Machine-learning estimates for possibly hypothetical materials (not simulated directly):

We ran ML-r²SCAN on a (211)-oriented Ba2MgO4 surface (space group I4/mmm) and found that its surface formation energy is 0.6 J/m².
We ran an ML model of the study of a defect (r2SCAN+rVV10, against HSE06's band edges, with one trapped carrier's self-interaction removed) on the P_Te defect in ordered Cd0.8Zn0.2Te (space group R3m) (remark: further charges may be stable) and found that its formation energy of the defect with the Fermi level at mid-gap, under growth conditions that favour it is 0.4 eV.
When KYHfS4 (space group Cmcm) (at 300 K) is calculated with ML-r2SCAN+rVV10, the isotopically pure lattice thermal conductivity is 2.4 W/mK.
We ran ML-HSE on interstitial S in CdZn3S4 (space group I-42m) (remark: further charges may be stable) and found that its (0/+1) donor level above the valence band is 0.6 eV.
We ran ML-r²SCAN on largely disordered LuTi in contact with a-ZrO2, with 7 O/nm² at the interface (remark: a learned potential made the glass; this method failed a lab check) and found that its eWF is 3.4 eV.
We ran ML-r²SCAN on a (10-11)-oriented IrCu surface (space group P-3m1) and found that its work function φ is 5.0 eV.
When SbW in contact with a-Al2O3 is calculated with ML-r²SCAN (remark: a learned potential made the glass; this method failed a lab check), the eWF is 4.6 eV.
When AlCuSb2 (space group P4/nmm) is calculated with ML-r²SCAN, the electrical resistivity at 300 K is 19 μΩ cm.
We ran ML-r²SCAN on SrF (space group Fddd) (remark: without LO-TO splitting) and found that its ω_max(Γ) is 288 cm^-1.
We ran ML-r2SCAN+rVV10 with HSE06 band edges on orthorhombic LaAsTe (001) with an orthorhombic YGe3 (021) overlayer (remark: this method failed a lab check) and found that its electron barrier height is 0.1 eV.
We ran ML-r2SCAN+rVV10 on the CoAl (110)/GaN (10−10) interface (remark: this method failed a lab check) and found that its interfacial cleavage energy is 2.2 J/m².
When the Pt (001)/rutile-structured TiO2 (100) interface is calculated with ML-r2SCAN+rVV10 (remark: this method failed a lab check), the interfacial cleavage energy is 0.8 J/m².
We ran ML-r2SCAN+rVV10 on TaVTe3 (space group C2/m) and found that its predicted energy band gap is 0.0 eV.
When Ga and Pt on each other's sites in Sr2Ga4FePt5 (space group C2) (charge: 0) is calculated with ML-r²SCAN, the energy cost of swapping two nearby atoms is 0.9 eV.
When the (20-21) surface of Ti4CuGaC2 (space group P-6m2) is calculated with ML-RPBE, the RPBE-calculated oxygen adsorption energy ΔE_O* is -2.4 eV.
When R-3c Ba3W2O9(11-20) on P63/mmc MoSe2(0001) is calculated with ML-r2SCAN+rVV10 with HSE06 band edges, the VBO (Ba3W2O9 − MoSe2) is -0.5 eV.
When a neutral Os vacancy in Hf19Cu3Tc2Os14 (space group I4mm) (Os-rich) is calculated with ML-r²SCAN, the energy of formation is 1.3 eV.
We ran ML-r2SCAN+rVV10 on SnNbF7 (space group P2_1/m) and found that its effective mass of holes is 2.9 m_0.
We ran ML-r²SCAN on a (10-1)-oriented C6H8N6 surface (space group C2/c) (from the bulk band edges) and found that its valence band maximum below the vacuum level is 5.9 eV.
We ran ML-r2SCAN+rVV10 with HSE06 band edges on B1 KF (100) on a cubic Si (100) substrate, coincidence cell 2 and found that its VBO (KF − Si) is -5.1 eV.
We ran ML-r2SCAN+U on BiCu2O4 (space group P2/m) and found that its CBM effective mass is 1.7 m_0.
We ran ML-r²SCAN on Li6Pd2Si (space group R-3m) and found that its B0 is 49 GPa.
We ran ML-r²SCAN on Ba2Ge2Te5 (space group Pnma) and found that its electronic contribution to the dielectric constant from r2SCAN is 9.
We ran ML-r²SCAN on an YB12 contact on Si (111), with segregated As and found that its specific interface energy γi is 1.3 J/m².
We ran ML-r2SCAN with hybrid band edges on amorphous Be0.8Si0.2O1.2 on 4H-SiC (remark: a learned potential made the glass; this method failed a lab check) and found that its ΔEc (barrier for electrons) is 2.2 eV.
When the H_i defect in YCuO2 (space group P6_3/mmc) is calculated with ML-HSE (remark: further charges may be stable), the (0/+1) donor level above the valence band is 1.5 eV.
When B-doped Ta at 700 K is calculated with ML-r²SCAN, the free energy of grain boundary segregation is -2.6 eV.
We ran ML-r²SCAN on Ba3CdMg4F16 (space group P1) and found that its G-modulus is 28 GPa.
We ran ML-r²SCAN on Mg2ZnIrO6 (space group R3) and found that its electronic dielectric constant is 7.8.
When W2C (space group R-3m) is calculated with ML-r²SCAN, the B0 is 335 GPa.
When ML GaTe supported on Co (0001) is calculated with ML-r2SCAN+rVV10, the unrelaxed work of adhesion is 1.0 J/m².
When C16H16N2O2S2 (space group C2/c) is calculated with ML-r2SCAN+rVV10, the CBM effective mass is 4 m_0.